Estimates for ideal, clean interfaces

Compound	Theory	Remark	Result
P42/mnm Ti2N(110) on P4/nmm InBi(001)	estimated r2SCAN+rVV10	-	work of separation per unit area 2.58 J/m^2
L12 NbIr3(110) deposited on orthorhombic SrHfO3(010)	estimated r2SCAN+rVV10	this method failed a lab check: work of separation	work of separation per unit area 2.44 J/m^2
perovskite GdScO3(001) deposited on γ-AgI(110)	estimated r2SCAN+rVV10	-	work of separation per unit area 0.53 J/m^2
Fddd TiGe2(111) on P4/mbm Mo3B2(100)	estimated r2SCAN+rVV10	-	work of separation per unit area 3.86 J/m^2
P-3m1 MgBe2N2(10-11) on Pnma LaYO3(100)	estimated r2SCAN+rVV10	-	work of separation per unit area 1.15 J/m^2
cubic TaIr3(110) deposited on cubic ZnAl2O4(110)	estimated r2SCAN+rVV10	this method failed a lab check: work of separation	work of separation per unit area 2.45 J/m^2
WC-type ZrTe(10-10) deposited on α-Th(100)	estimated r2SCAN+rVV10	-	work of separation per unit area 1.58 J/m^2
Fd-3m HfMo2(111) on R-3 MgPSe3(0001)	estimated r2SCAN+rVV10	this method failed a lab check: work of separation	work of separation per unit area 3.06 J/m^2
Fd-3m ScNi2(111) on P3121 GaPO4(0001)	estimated r2SCAN+rVV10	this method failed a lab check: work of separation	work of separation per unit area 3.75 J/m^2
TaN-ended ε-TaN-type TaN(11−21) covered by K(110)	estimated r2SCAN+rVV10	this method has passed no lab check, and failed one on pairs that react	interface separation energy 1 J/m^2
Mo2N(100) covered by Na(110)	estimated r2SCAN+rVV10	this method has passed no lab check, and failed one on pairs that react	interface separation energy 1.15 J/m^2
monoclinic CuNbO3(110) deposited on cubic YNiBi(110)	estimated r2SCAN+rVV10	-	work of separation per unit area 1.46 J/m^2